Predictions of a model fitted to DFT for real and hypothetical materials (not calculations):

Calculations on Cu4Pt3Rh (R-3m) with ML-DFT (r2SCAN) yield an unscreened plasma frequency of 5.99 eV. With ML-PBEsol + SOC, we obtain for NbAs2 (C2/m) an electron-phonon resistivity at 300 K of 52 uOhm cm. Calculations on amorphous Si65Zn28Ba7 oxide with ML-r2SCAN+rVV10 (remark: a learned potential made the glass) yield a tensile modulus of 61 GPa. Calculations on Cs4GeSiS6 (Cm) with ML-r2SCAN+rVV10 yield an elastic shear modulus of 7.1 GPa. With ML-DFT (LDA), we obtain for a neutral vacancy on the Au sublattice (V_{Au}) in Zn₅Au₃La (No. 123) (Au-rich chemical potentials) a formation energy of 1.29 eV. Calculations on the Rh(110)–single-layer WSi₂N₄ interface with ML-r2SCAN+rVV10 with HSE06 band edges (remark: this method failed a lab check) yield a Schottky barrier height for electrons of 0.72 eV. With ML-DFT (r2SCAN), we obtain for non-crystalline silicon magnesium titanium oxide (Mg/(Si+Mg+Ti) = 0.32, Ti/(Si+Mg+Ti) = 0.19) (remark: a learned potential made the glass) a static dielectric constant ε_0 of 8.3. Calculations on non-crystalline As-Ga (13 at.% Ga, balance As) with an ML model of a learned potential yield a ρ of 4.66 g cm⁻³. Calculations on an interstitial H atom (Hᵢ) in HfCa₂O₄ (No. 55) (Δμ at the growth limit of lowest defect ΔH_f) with ML-r2SCAN with HSE06 band edges (remark: further charges may be stable) yield a defect formation energy at mid-gap of 1.03 eV. With ML-r2SCAN+rVV10, we obtain for NiAl(110) on Pd2Si(11−21) (Fe2P structure) (remark: this method failed a lab check) an interface separation energy of 2.98 J/m2. With ML-r2SCAN+rVV10, we obtain for amorphous Si89Al11 oxynitride with 51% N (remark: a learned potential made the glass) an E_form of -1.91 eV per atom. Calculations on the Al₀.₅₆₂₅In₀.₄₃₇₅As–In₀.₅₆₂₅Ga₀.₄₃₇₅As₀.₇₅Sb₀.₂₅ heterointerface, coherently strained to (001)-oriented InAs with ML-HSE06 + SOC (remark: this method failed a lab check) yield a conduction-band offset (In₀.₅₆₂₅Ga₀.₄₃₇₅As₀.₇₅Sb₀.₂₅ minus In₀.₄₃₇₅Al₀.₅₆₂₅As) of -0.53 eV.